## TaVC2 (P6_3/mmc, no. 194), neutral carbon vacancy (Vac_C), μ_C at the C-rich limit
ML-DFT-r2SCAN results
defect formation enthalpy ΔH_f: 0.34 eV